Estimated by a model fitted to DFT

ML-r2SCAN+rVV10 gives YSe(100)/Al(100) a work of separation of 1.69 J/m².

ML-r2SCAN+rVV10 predicts that TiGe2(111)/Mg(0001) has a work of separation of 1.52 J/m².

ML-r2SCAN+rVV10 predicts that Ca3SiO(100)/SiGe(110) has a work of separation of 1.68 J/m².

ML-r2SCAN+rVV10 gives triclinic HfZrO4(101) [baddeleyite (-101)]/InPO4(010) a work of separation of 1.91 J/m².